Estimates for ideal, clean interfaces

Compound, Functional, Remark, Ideal work of separation [J m⁻²]
ferroelectric orthorhombic ZrO₂(100) covered by ScB₂(112̄0), estimated r2SCAN+rVV10, this method failed a lab check: work of separation, 2
Cmcm LaRh(001) on Pbcn FeAl3Si2(001), estimated r2SCAN+rVV10, -, 3.2
I4/m Nb5Se4(110) on P63/mmc SrAgP(10-10), estimated r2SCAN+rVV10, this method failed a lab check: work of separation, 0.6
cubic CuI(100) covered by InGaAs₂(100) [zincblende (110)], estimated r2SCAN+rVV10, -, 0.4
P4/nmm HfSiS(001) on R-3c GaF3(01-12), estimated r2SCAN+rVV10, this method failed a lab check: work of separation, 0.8
RbSmO₂(101̄4) covered by Cu₂SnTe₃(010), estimated r2SCAN+rVV10, this method failed a lab check: work of separation, 0.6
Sb₂Te(0001) covered by TiRe(100), estimated r2SCAN+rVV10, -, 2.8
V(110) on W2B(101) (CuAl2 structure), estimated r2SCAN+rVV10, "this method has passed no lab check, and failed one on pairs that react", 5.7
MgBr₂(0001) covered by CuInS₂(101), estimated r2SCAN+rVV10, -, 0.2
TaRu(110) covered by tetragonal YSi₂(103), estimated r2SCAN+rVV10, -, 3.6
AgLaOS(102) covered by Ba₂CaWO₆(110), estimated r2SCAN+rVV10, -, 1.1
Ta(110) on B-ended MoB2(0001) (rhombohedral MoB2 structure), estimated r2SCAN+rVV10, "this method has passed no lab check, and failed one on pairs that react", 6.1